Estimates, from a fitted model

For each compound: ML-estimated forbidden gap [eV]; ML-estimated volume per atom [Å³]; ML-estimated thermal conductivity λ [W/(m K)]; ML-estimated formation enthalpy per atom [eV per atom]; ML-estimated melting point [kelvin]
AlLi<sub>3</sub>Na<sub>6</sub>P<sub>4</sub> | 1.97 20.3 1.92 -0.66 1132
Cs<sub>4</sub>GeAs<sub>4</sub>Se<sub>12</sub> | 1.60 32.5 0.54 -0.62 724
Si<sub>24</sub>H<sub>26</sub>S<sub>2</sub>N<sub>2</sub>O<sub>2</sub> | 2.72 15.24 3.04 -0.15 536
RbEuAsSe3 | 1.54 30.8 0.83 -1.3 980
Cu<sub>1.96</sub>Zn<sub>0.9306</sub>Cd<sub>0.0594</sub>Ge<sub>0.28</sub>Si<sub>0.74</sub>Se<sub>4</sub> | 1.86 21.4 1.64 -0.49 1202
SrNa<sub>2</sub>GeTe<sub>4</sub> | 1.37 31.9 0.82 -0.9 1060
Hg<sub>3</sub>AsN<sub>4</sub>Br | 1.97 18.49 1.68 0.22 838
Cd<sub>0.01</sub>Ga<sub>0.99</sub>As<sub>0.98</sub>Se<sub>0.02</sub> | 1.38 22.7 18.1 -0.41 1416
Ba<sub>2</sub>TeS<sub>5</sub> | 2.18 26.4 1.07 -1.3 1125
Ba2BeTe3 (Pnma) | 2.44 34.5 1.17 -1.5 1526
PbTe<sub>0.67</sub>Se<sub>0.33</sub> (Fm-3m) | 0.26 31.7 1.44 -0.40 1197
Ca3Si2O5Cl4 | 6.94 17.73 2.35 -3.0 1324
Sn<sub>0.5</sub>Ca<sub>0.5</sub>I<sub>2</sub> | 2.58 40.3 0.470 -1.1 756
GdN<sub>0.92</sub>S<sub>0.08</sub> (Fm-3m) | 1.46 15.82 5.1 -1.8 2426
AgCrBaS<sub>3</sub> | 1.24 21.7 0.71 -1.3 1351
Cs<sub>2</sub>Cd<sub>3</sub>Te<sub>3.8</sub>O<sub>0.2</sub> (Ibam) | 2.34 36.6 0.441 -0.8 1079